Machine-learning estimates, not calculations

{"formula": "Pd(111) coating on Si-terminated W5Si3(110)", "xc": "estimated r2SCAN+rVV10", "remark": "this method has passed no lab check, and failed one on pairs that react", "work of interfacial separation per unit area [J/m2]": 4.22}
{"formula": "film of Nb3Sn(110) on cubic LaAlO3(110)", "xc": "estimated r2SCAN+rVV10", "remark": "this method failed a lab check: work of separation", "interface separation energy [J/m2]": 2.22}
{"formula": "Cm ScAl3N4(010) [wurtzite (11-20)] on Pnna BiNbO4(010)", "xc": "estimated r2SCAN+rVV10", "interface separation energy [J/m2]": 1.6}
{"formula": "film of TiN(100) on Gd2BiO2(101)", "xc": "estimated r2SCAN+rVV10", "interface separation energy [J/m2]": 1.23}